Machine-learning estimates, not calculations

Crystal, Functional, Remark, Result
monoclinic As2S3 (010) covered by cubic BaSnO3 (110), ML-predicted r²SCAN+rVV10, -, work of separation per unit area 0.7 J m⁻²
cubic Rh2P (100) covered by cubic TiN (100), ML-predicted r²SCAN+rVV10, -, work of separation per unit area 3.16 J m⁻²
Fm-3m Co2MnSi(111) on R-3m SmSI(0001), ML-predicted r²SCAN+rVV10, this method failed a lab check: work of separation, work of separation per unit area 0.57 J m⁻²
orthorhombic Rb2Se3 (010) covered by orthorhombic Ru5Si3 (010), ML-predicted r²SCAN+rVV10, this method failed a lab check: work of separation, work of separation per unit area 1.15 J m⁻²
Pm-3m YB6(110) on Pnma LaRhO3(100), ML-predicted r²SCAN+rVV10, this method failed a lab check: work of separation, work of separation per unit area 3.88 J m⁻²
tetragonal AgLaOS (001) covered by cubic GaN (100), ML-predicted r²SCAN+rVV10, -, work of separation per unit area 2.32 J m⁻²
Fm-3m TiC(100) on P6/mmm LaGa2(0001), ML-predicted r²SCAN+rVV10, -, work of separation per unit area 2.19 J m⁻²
Pt (111) coating on B-terminated W2B (001) (CuAl2 type), ML-predicted r²SCAN+rVV10, "this method has passed no lab check, and failed one on pairs that react", interface separation energy 4.5 J m⁻²
trigonal HfTe2 (0001) covered by cubic Cr3Si (111), ML-predicted r²SCAN+rVV10, -, work of separation per unit area 1.47 J m⁻²
orthorhombic Cu3Al (100) covered by cubic Fe3O4 (111), ML-predicted r²SCAN+rVV10, -, work of separation per unit area 2.31 J m⁻²
cubic RuAl (110) covered by cubic TiN (100), ML-predicted r²SCAN+rVV10, -, work of separation per unit area 2.77 J m⁻²
cubic LiGa (111) covered by cubic NdCd (100), ML-predicted r²SCAN+rVV10, -, work of separation per unit area 1.65 J m⁻²
Fm-3m Cu(111) on Pm-3m HfRu(100), ML-predicted r²SCAN+rVV10, -, work of separation per unit area 3.79 J m⁻²
tetragonal Nb5Te4 (110) covered by cubic Ta (110), ML-predicted r²SCAN+rVV10, -, work of separation per unit area 2.3 J m⁻²
cubic LiBr (100) covered by cubic Ag3PO4 (110), ML-predicted r²SCAN+rVV10, -, work of separation per unit area 0.57 J m⁻²
orthorhombic NiSi (011) covered by tetragonal ZrH2 (112), ML-predicted r²SCAN+rVV10, -, work of separation per unit area 3.18 J m⁻²
orthorhombic Ba2ZnAs2 (010) covered by cubic Li2AgSb (100), ML-predicted r²SCAN+rVV10, -, work of separation per unit area 1.04 J m⁻²
Na (110) coating on SrO (110) (rock salt type), ML-predicted r²SCAN+rVV10, this method failed a lab check: a work of adhesion's change between two substrates, interface separation energy 0.81 J m⁻²
trigonal HfSe2 (0001) covered by tetragonal SnO2 (100), ML-predicted r²SCAN+rVV10, -, work of separation per unit area 0.29 J m⁻²
cubic Cu (100) covered by monoclinic Sr2Ru3O10 (10-1), ML-predicted r²SCAN+rVV10, -, work of separation per unit area 2.03 J m⁻²
orthorhombic Zr2Se (100) covered by trigonal PtTe2 (0001), ML-predicted r²SCAN+rVV10, -, work of separation per unit area 1.18 J m⁻²
Os(0001) on Al-ended Nb2AlC(0001) (211 MAX structure), ML-predicted r²SCAN+rVV10, "this method has passed no lab check, and failed one on pairs that react", interface separation energy 4.75 J m⁻²
cubic NdPt2 (111) covered by cubic DyH2 (111), ML-predicted r²SCAN+rVV10, -, work of separation per unit area 2.16 J m⁻²
orthorhombic MoP2 (010) covered by orthorhombic V2C (110), ML-predicted r²SCAN+rVV10, -, work of separation per unit area 4.55 J m⁻²
P4/nmm TaMoN(001) on I4/mmm Ba2ZrO4(001), ML-predicted r²SCAN+rVV10, this method failed a lab check: work of separation, work of separation per unit area 1.1 J m⁻²
Re (0001) coating on RuO2 (100) (rutile type), ML-predicted r²SCAN+rVV10, "this method has passed no lab check, and failed one on pairs that react", interface separation energy 3.71 J m⁻²
orthorhombic Sr2Nb2O7 (010) covered by monoclinic NbSe3 (001), ML-predicted r²SCAN+rVV10, this method failed a lab check: work of separation, work of separation per unit area 0.33 J m⁻²
Fm-3m Al(111) on Fm-3m BaF2(111), ML-predicted r²SCAN+rVV10, this method failed a lab check: work of separation, work of separation per unit area 0.49 J m⁻²
tetragonal Cu2ZnSnS4 (001) covered by tetragonal SrZnF4 (001), ML-predicted r²SCAN+rVV10, -, work of separation per unit area 0.75 J m⁻²
hexagonal AgAlO2 (11-20) covered by hexagonal Cd (0001), ML-predicted r²SCAN+rVV10, this method failed a lab check: work of separation, work of separation per unit area 0.83 J m⁻²
trigonal Ta2C (01-11) covered by tetragonal BaNb4O6 (001), ML-predicted r²SCAN+rVV10, -, work of separation per unit area 2.19 J m⁻²
hexagonal Ru (10-11) covered by hexagonal ZrNi3 (0001), ML-predicted r²SCAN+rVV10, -, work of separation per unit area 4.73 J m⁻²